Surrogate-model predictions

At the surrogate r2SCAN+rVV10 level, Au (001) in contact with Sn-terminated CaSnO3 (010) (remark: this method failed a lab check: a work of adhesion's change between two substrates) shows a work of interfacial separation per unit area of 1.2 J m⁻².
At the surrogate r2SCAN+rVV10 level, P21/m ZrSe3(001) on P-31m SrSb2O6(11-20) shows an interface separation energy of 0.3 J m⁻².
At the surrogate r2SCAN+rVV10 level, P4/mmm TaRu(101) on P21/m HfTe3(001) shows an interface separation energy of 1.7 J m⁻².
According to surrogate r2SCAN+rVV10, ZrB2 (0001) (P6/mmm) grown on YCu5 (0001) (P6/mmm) has an interface separation energy of 4.3 J m⁻².
At the surrogate r2SCAN+rVV10 level, ZnF2 (100) (P42/mnm) grown on YNbO4 (22-1) (C2/c) shows an interface separation energy of 1.3 J m⁻².
At the surrogate r2SCAN+rVV10 level, ScRh3 (100) (Pm-3m) grown on ZrCoBi (100) (F-43m) (remark: this method failed a lab check: work of separation) shows an interface separation energy of 3.7 J m⁻².
According to surrogate r2SCAN+rVV10, Pt2Ge (11-21) (P-62m) grown on TiB (101) (Pnma) has an interface separation energy of 4.8 J m⁻².
According to surrogate r2SCAN+rVV10, NiB (010) (Cmcm) grown on RbN3 (001) (I4/mcm) (remark: this method failed a lab check: work of separation) has an interface separation energy of 0.5 J m⁻².
According to surrogate r2SCAN+rVV10, Mo2C (101) (Pbcn) grown on NbN (10-10) (P-6m2) has an interface separation energy of 3.4 J m⁻².
According to surrogate r2SCAN+rVV10, NbPd3 (001) (I4/mmm) grown on Pa (101) (I4/mmm) has an interface separation energy of 4.2 J m⁻².
According to surrogate r2SCAN+rVV10, WSi2 (001) (I4/mmm) grown on Ga (100) (Cmce) has an interface separation energy of 1.9 J m⁻².
According to surrogate r2SCAN+rVV10, Co (111) (Fm-3m) grown on CaMg2Sb2 (0001) (P-3m1) (remark: this method failed a lab check: work of separation) has an interface separation energy of 1.7 J m⁻².